CoNi₁₄As (Amm2) by ML-DFT-HSE06 => estimated band gap 0.00 eV
La₂IrO₆ (P1) by ML-DFT-HSE06 => estimated band gap 1.84 eV
RbPuO₂(CO₃) (P6₃/mmc) by ML-DFT-HSE06 => estimated band gap 4.10 eV
ZrTi2H4 (Fd-3m) by ML-DFT-HSE06 => estimated band gap 0.00 eV
La₆Lu₃AlGa₂O₁₈ (R3̄) by ML-GW (G0W0@r²SCAN) => estimated band gap 6.64 eV
Y₄SnTe₄ (Aea2) by ML-DFT-HSE06 => estimated band gap 0.00 eV
V₅In₃Cu₂As₆O₃₀ (P6₃mc) by ML-DFT-HSE06 => estimated band gap 1.66 eV
C₇H₁₃BCl₃NTi (P2₁) by ML-DFT-HSE06 => estimated band gap 3.31 eV
Cd(NRb₂)I (Pmma) by ML-DFT-HSE06 => estimated band gap 1.74 eV
Y₆Sn₂BiTe₃ (P31m) by ML-DFT-HSE06 => estimated band gap 0.00 eV
Mg₆AuZn₂ (P3̄m1) by ML-DFT-HSE06 => estimated band gap 0.00 eV
Rb₂NaRhCl₆ (P4̄m2) by ML-DFT-HSE06 => estimated band gap 3.19 eV
Ba9Mg6Al2Au4 (Immm) by ML-DFT-HSE06 => estimated band gap 0.00 eV
Fr3Sr2TaO6 (C2/m) by ML-DD-RSH-CAM with spin-orbit coupling => estimated band gap 5.35 eV
FeTeRhSe₃BrCl (C2/c) by ML-DFT-HSE06 => estimated band gap 1.25 eV
K2GeTe4 (C2/m) by ML-DFT-HSE06 => estimated band gap 1.40 eV